Estimates for ideal, clean interfaces

{"compound": "cubic MgAl2O4(110) covered by hexagonal Mg(10-11)", "method": "ML-estimated r2SCAN+rVV10", "remark": "this method failed a lab check: work of separation", "work of separation [J/m²]": 1.27}
{"compound": "Pb(001) on Sr-ended SrVO3(001) (cubic perovskite structure)", "method": "ML-estimated r2SCAN+rVV10", "remark": "this method has passed no lab check, and failed one on pairs that react", "work of separation [J/m²]": 0.59}
{"compound": "Mo(110) coating on HfO2(210) (polar orthorhombic hafnia structure)", "method": "ML-estimated r2SCAN+rVV10", "remark": "this method failed a lab check: a work of adhesion's change between two substrates", "work of separation [J/m²]": 1.8}
{"compound": "P-62m Pd2Si(10-10) on Pm-3m TbHg(110)", "method": "ML-estimated r2SCAN+rVV10", "work of separation [J/m²]": 2.82}
{"compound": "Fm-3m Cu(100) on Pbca PdS2(001)", "method": "ML-estimated r2SCAN+rVV10", "remark": "this method failed a lab check: work of separation", "work of separation [J/m²]": 1.31}
{"compound": "trigonal HfS2(0001) covered by cubic PbTe(110)", "method": "ML-estimated r2SCAN+rVV10", "work of separation [J/m²]": 0.38}
{"compound": "hexagonal SrIn2P2(10-10) covered by cubic PbF2(110)", "method": "ML-estimated r2SCAN+rVV10", "work of separation [J/m²]": 0.43}
{"compound": "orthorhombic TiSi(001) covered by Td-TaIrTe4(001)", "method": "ML-estimated r2SCAN+rVV10", "work of separation [J/m²]": 0.85}
{"compound": "Sr(111) coating on VC(110) (rock salt structure)", "method": "ML-estimated r2SCAN+rVV10", "remark": "this method has passed no lab check, and failed one on pairs that react", "work of separation [J/m²]": 2.63}
{"compound": "cubic La(110) covered by tetragonal WSi2(001)", "method": "ML-estimated r2SCAN+rVV10", "work of separation [J/m²]": 3.14}
{"compound": "body-centered cubic Na(100) covered by orthorhombic YGe(001)", "method": "ML-estimated r2SCAN+rVV10", "work of separation [J/m²]": 0.75}
{"compound": "oP10-CrB4(100) covered by cubic Co2MnGa(100)", "method": "ML-estimated r2SCAN+rVV10", "work of separation [J/m²]": 5.64}
{"compound": "cubic MgS(100) covered by orthorhombic Fe3Al2Si4(010)", "method": "ML-estimated r2SCAN+rVV10", "remark": "this method failed a lab check: work of separation", "work of separation [J/m²]": 0.66}
{"compound": "Pm-3m SrHg(100) on P21/c Ca3WO6(010)", "method": "ML-estimated r2SCAN+rVV10", "remark": "this method failed a lab check: work of separation", "work of separation [J/m²]": 1.41}
{"compound": "Pmmn RuB2(110) on Pna21 MgGeN2(010)", "method": "ML-estimated r2SCAN+rVV10", "remark": "this method failed a lab check: work of separation", "work of separation [J/m²]": 2.64}
{"compound": "tetragonal Cu2WS4(001) covered by oP10-CrB4(101)", "method": "ML-estimated r2SCAN+rVV10", "remark": "this method failed a lab check: work of separation", "work of separation [J/m²]": 1.08}
{"compound": "Pt3Sn(111) coating on ZrN(001) (rock salt structure)", "method": "ML-estimated r2SCAN+rVV10", "remark": "this method has passed no lab check, and failed one on pairs that react", "work of separation [J/m²]": 2.88}
{"compound": "P63/mmc V2AlC(0001) on Pnnm Pd2B(010)", "method": "ML-estimated r2SCAN+rVV10", "work of separation [J/m²]": 4.03}
{"compound": "hexagonal AuSn(10-10) covered by orthorhombic PdGe(011)", "method": "ML-estimated r2SCAN+rVV10", "work of separation [J/m²]": 1.76}
{"compound": "tetragonal BaNb4O6(001) covered by B2 TbZn(100)", "method": "ML-estimated r2SCAN+rVV10", "work of separation [J/m²]": 2.42}
{"compound": "cubic LaH2(110) covered by tetragonal NbP(101)", "method": "ML-estimated r2SCAN+rVV10", "work of separation [J/m²]": 2.08}
{"compound": "Fd-3m Bi2Ru2O7(110) on Fm-3m K2SnCl6(110)", "method": "ML-estimated r2SCAN+rVV10", "remark": "this method failed a lab check: work of separation", "work of separation [J/m²]": 0.74}
{"compound": "RuAl(110) coating on CaCO3(10−14) (calcite structure)", "method": "ML-estimated r2SCAN+rVV10", "remark": "this method failed a lab check: a work of adhesion's change between two substrates", "work of separation [J/m²]": 0.7}
{"compound": "tetragonal Sr4P2O(001) covered by cubic La(110)", "method": "ML-estimated r2SCAN+rVV10", "remark": "this method failed a lab check: work of separation", "work of separation [J/m²]": 1.12}